Properties predicted by machine learning for known or invented materials (not first-principles results).

When Zr₆LiNa₂As₉O₃₆ (space group Immm) is calculated with ML-DFT (r2SCAN), the high-frequency dielectric constant ε∞ is 3.19.
We ran ML-DFT (r2SCAN) on ordered InSb₀.₁₂₅As₀.₈₇₅ (space group Pnma) and found that its mean κ_lat at 300 K with no phonon–isotope scattering (r2SCAN phonon BTE) is 9.5 W/m·K.
We ran ML-DFT (r2SCAN) on amorphous As59Ti41 oxide (remark: a learned potential made the glass) and found that its formation energy is -2.29 eV atom⁻¹.
When a (001) slab of GaLiGe₂As₄ (space group I4̄2m) is calculated with ML-DFT (r2SCAN), the surface energy per unit area is 0.65 J/m².
When a Hᵢ center in Mg₂Ca₂GeSi (space group P4mm) is calculated with ML-hybrid DFT (HSE06) (remark: further charges may be stable), the acceptor ionization energy (0/-) is 0.21 eV.
When Na2ZrS3 (space group C2/m) is calculated with ML-DFT (r2SCAN) (remark: without LO-TO splitting), the highest phonon wavenumber at q = 0 (without LO–TO splitting) is 325 cm⁻¹.
When a (021) slab of HfPbBa₂O₆ (space group Pmc2₁) is calculated with ML-DFT (r2SCAN), the surface energy per unit area is 1.12 J/m².
When LuFeTeO6 (space group P-31c) is calculated with ML-r²SCAN+U, the modulus of rigidity is 80 GPa.
When Rh₃Ir₃Ni (space group R3̄) is calculated with ML-DFT (r2SCAN), the incompressibility is 306 GPa.
We ran an ML model of a dielectric-dependent hybrid + spin-orbit coupling on the junction between β-Al₀.₇₅In₀.₂₅GaO₃ and β-Al₀.₅In₀.₅GaO₃ on a (001) β-Al₀.₇₅Ga₁.₂₅O₃ substrate (remark: this method failed a lab check) and found that its valence-band offset (β-Al₀.₇₅In₀.₂₅GaO₃ minus β-Al₀.₅In₀.₅GaO₃) is -0.30 eV.
We ran ML-r²SCAN+U on a (010) slab of FeCaSrF₇ (space group P2/c) (from the bulk band edges) and found that its ionization energy is 8.71 eV.
We ran ML-DFT (r2SCAN) on the (10-11) surface of YHf3N2 (space group P63/mmc) and found that its surface energy per unit area is 1.81 J/m².